# Properties predicted by machine learning (not simulated directly)

Calculations on a Ca5Si3/AlAs(110) stack with ML-r2SCAN with HSE06 band edges (remark: this method failed a lab check) yield an electron barrier of 0.82 eV.